Surrogate-model predictions

| Compound | Method | Remark | Work of separation [J/m²] |
|---|---|---|---|
| Fm-3m ZrB12(110) on Fm-3m YB12(110) | surrogate r2SCAN+rVV10 | - | 6.28 |
| tetragonal Hf2Ge(112) covered by hexagonal Ti2InN(0001) | surrogate r2SCAN+rVV10 | - | 4.1 |
| tetragonal Mn2Au(001) covered by orthorhombic Co2Si(100) | surrogate r2SCAN+rVV10 | - | 4.35 |
| P63/mmc Dy(10-11) on R-3m KPrO2(0001) | surrogate r2SCAN+rVV10 | this method failed a lab check: work of separation | 0.49 |